Machine-learning estimates for possibly hypothetical materials.

crystal, space group, system, functional, heat of solution from its element [eV]
Rh, Fm-3m, dilute Al solute, ML-r2SCAN, -2.01